Estimated by a model fitted to DFT

surrogate HSE gives a vacancy–Al defect pair (Vac_Si–Al_Si) in α-quartz silicon dioxide a binding energy ((Al_Si–Vac_Si)⁻⁵ from Al_Si⁻¹ + Vac_Si⁻⁴, positive if bound) of -2.17 eV.

ML-estimated HSE predicts that an As–Ag defect pair (As_Si–Ag_Si) in silicon has a binding energy ((Ag_Si–As_Si)⁻¹ from Ag_Si⁻² + As_Si⁺¹, positive if bound) of 1.35 eV.